Values estimated by a neural network for possibly hypothetical materials:

With ML-r2SCAN+rVV10, we obtain for C10H6Cl2 in Pnma an electron effective mass of 3.3 m0. Calculations on trigonal NdNaGeO4 in P321, no. 150 with ML-r²SCAN yield an electron effective mass of 0.46 m0. With ML-r²SCAN, we obtain for rhombohedral Pt3NiO8 in R-3m, no. 166 an electron effective mass of 2.54 m0. Calculations on Fr3KI4 in Cmmm with ML-r2SCAN+rVV10 yield an electron effective mass of 0.33 m0. With ML-r2SCAN+rVV10, we obtain for triclinic AuCsO6 in P-1, no. 2 an electron effective mass of 7.5 m0. With ML-r²SCAN, we obtain for rhombohedral Mg3YN3 in R3m, no. 160 an electron effective mass of 0.40 m0. Calculations on (NH4)2SnF6 in P-3m1 with ML-r2SCAN+rVV10 yield an electron effective mass of 0.65 m0. With ML-r2SCAN+rVV10, we obtain for rhombohedral Co3Si8H40IrN4 in R-3m, no. 166 an electron effective mass of 2.9 m0. With ML-r2SCAN+U, we obtain for monoclinic Hg2Sn4V2O15 in P21, no. 4 an electron effective mass of 1.00 m0. With ML-r²SCAN, we obtain for Sr2PdTeO6 in C2/m an electron effective mass of 4.1 m0. Calculations on rhombohedral ordered YAl0.5In0.5S3 in R3, no. 146 with ML-r²SCAN yield an electron effective mass of 0.72 m0. With ML-r2SCAN+rVV10, we obtain for monoclinic BiNpCs2Te2O2 in P21, no. 4 an electron effective mass of 0.54 m0. With ML-r2SCAN+rVV10, we obtain for monoclinic C15H8BrCl2FO in Pc, no. 7 an electron effective mass of 5.6 m0. Calculations on trigonal praseodymium oxysulfide in P-3m1, no. 164 with ML-r²SCAN yield an electron effective mass of 0.69 m0. With ML-r2SCAN+rVV10, we obtain for orthorhombic GaGeCl in Cmcm, no. 63 an electron effective mass of 0.170 m0. With ML-r2SCAN+rVV10, we obtain for cubic SnZnHgS4 in P-43m, no. 215 an electron effective mass of 0.173 m0.